Estimated by a model fitted to DFT

We ran ML-r2SCAN on Co_i(+1) in HfO2 (Pca21) (polar orthorhombic) and found that its migration barrier is 1.95 eV.